Surrogate-model predictions

We ran estimated HSE06 on a complex of substitutional silver on the hafnium site and substitutional calcium on the hafnium site in HfO2 in Pca2_1, orthorhombic and found that its binding energy (positive if they attract) (Ag_Hf(-3) + Ca_Hf(-2) → Ag_Hf–Ca_Hf(-5)) is -0.76 eV.
When a complex of substitutional arsenic on the gallium site and a nitrogen interstitial in GaN is calculated with estimated HSE06, the binding energy (positive if they attract) (Fermi level at the valence band's top) is -1.51 eV.